{"compound": "SiTeS", "space_group": "P2_1/c, no. 14", "system": "calculated at 300 K", "method": "ML-r2SCAN+rVV10", "lattice thermal conductivity (c) [W/(m K)]": 3.02}
{"compound": "FeIn2NO3", "space_group": "P21/c", "system": "at 300 K", "method": "ML-r2SCAN+rVV10", "lattice thermal conductivity (c) [W/(m K)]": 8.0}
{"compound": "BaSr2MgO4", "space_group": "Cmmm", "system": "at 300 K", "method": "ML-DFT (r2SCAN)", "lattice thermal conductivity (c) [W/(m K)]": 3.29}
{"compound": "SnCaTeO6", "space_group": "P312, no. 149", "system": "calculated at 300 K", "method": "ML-DFT (r2SCAN)", "lattice thermal conductivity (c) [W/(m K)]": 5.2}
{"compound": "CrAsO4", "space_group": "Imma", "system": "at 300 K", "method": "ML-r2SCAN+U", "lattice thermal conductivity (c) [W/(m K)]": 16.9}
{"compound": "silver manganese oxide Ag6MnO4", "space_group": "Pc, no. 7", "system": "calculated at 300 K", "method": "ML-r2SCAN+U", "lattice thermal conductivity (c) [W/(m K)]": 0.94}
{"compound": "strontium zinc phosphide SrZnP", "space_group": "C2/m, no. 12", "system": "calculated at 300 K", "method": "ML-DFT (r2SCAN)", "lattice thermal conductivity (c) [W/(m K)]": 3.6}
{"compound": "MgFeTa2O7", "space_group": "P-1", "system": "at 300 K", "method": "ML-r2SCAN+U", "lattice thermal conductivity (c) [W/(m K)]": 4.7}
{"compound": "MnAsCo", "space_group": "Pnma, no. 62", "system": "calculated at 300 K", "method": "ML-r2SCAN+rVV10", "lattice thermal conductivity (c) [W/(m K)]": 4.7}
{"compound": "Mg3Ti4Te3WO23", "space_group": "P-31c, no. 163", "system": "calculated at 300 K", "method": "ML-r2SCAN+U", "lattice thermal conductivity (c) [W/(m K)]": 3.7}
{"compound": "KSiIO6", "space_group": "P312", "system": "at 300 K", "method": "ML-DFT (r2SCAN)", "lattice thermal conductivity (c) [W/(m K)]": 2.12}
{"compound": "KAlAs2O7", "space_group": "P-1", "system": "at 300 K", "method": "ML-DFT (r2SCAN)", "lattice thermal conductivity (c) [W/(m K)]": 1.65}
{"compound": "CrTcAsO6", "space_group": "P-31c", "system": "at 300 K", "method": "ML-r2SCAN+U", "lattice thermal conductivity (c) [W/(m K)]": 23.5}
{"compound": "Ga9InMg3Ge3P16", "space_group": "P-1, no. 2", "system": "calculated at 300 K", "method": "ML-DFT (r2SCAN)", "lattice thermal conductivity (c) [W/(m K)]": 20.5}
{"compound": "Ca6ScFeLa6O18", "space_group": "R-3, no. 148", "system": "calculated at 300 K", "method": "ML-r2SCAN+U", "lattice thermal conductivity (c) [W/(m K)]": 2.63}
{"compound": "EuThS3", "space_group": "Pnma", "system": "at 300 K", "method": "ML-DFT (r2SCAN)", "lattice thermal conductivity (c) [W/(m K)]": 1.43}
{"compound": "YBiN4", "space_group": "C2/c", "system": "at 300 K", "method": "ML-DFT (r2SCAN)", "lattice thermal conductivity (c) [W/(m K)]": 3.43}
{"compound": "Ca2AsPO7", "space_group": "P-42c, no. 112", "system": "calculated at 300 K", "method": "ML-DFT (r2SCAN)", "lattice thermal conductivity (c) [W/(m K)]": 1.56}
{"compound": "ZnInGaTeS3", "space_group": "P1", "system": "at 300 K", "method": "ML-r2SCAN+rVV10", "lattice thermal conductivity (c) [W/(m K)]": 7.8}
{"compound": "RaCo2As2O8", "space_group": "R3m, no. 160", "system": "calculated at 300 K", "method": "ML-r2SCAN+U", "lattice thermal conductivity (c) [W/(m K)]": 1.79}
{"compound": "NaKRbBP2", "space_group": "C2/m, no. 12", "system": "calculated at 300 K", "method": "ML-r2SCAN+rVV10", "lattice thermal conductivity (c) [W/(m K)]": 0.76}
{"compound": "cesium phosphide CsP2", "space_group": "Pna2_1, no. 33", "system": "calculated at 300 K", "method": "ML-DFT (r2SCAN)", "lattice thermal conductivity (c) [W/(m K)]": 0.55}
{"compound": "AlBO3", "space_group": "R-3c, no. 167", "system": "calculated at 300 K", "method": "ML-DFT (r2SCAN)", "lattice thermal conductivity (c) [W/(m K)]": 40}
{"compound": "LaTiP2O8", "space_group": "C2, no. 5", "system": "calculated at 300 K", "method": "ML-r2SCAN+U", "lattice thermal conductivity (c) [W/(m K)]": 2.65}